# Values estimated by a neural network for materials that may not exist

AgInTe2 (space group I-42d), interstitial In
functional: ML-r2SCAN+rVV10 with HSE06 band edges
remark: further charges may be stable
(+/0) CTL above the VBM: 0.96 eV

In₆Rh₄Y (space group I4̄2m)
functional: ML-DFT (r2SCAN)
intrinsic resistivity at 300 K: 97 μΩ cm